compound & functional & remark & result \\
\hline
amorphous Sb–Te–Se (30 at.% Sb, 22 at.% Te and 48 at.% Se) & ML-r²SCAN+rVV10 & a learned potential made the glass & modulus of elasticity in tension 20 GPa \\
amorphous As93Sc7 oxynitride with 23% N & ML-hybrid DFT (HSE06) & a learned potential made the glass & estimated bandgap with tail states 3.4 eV \\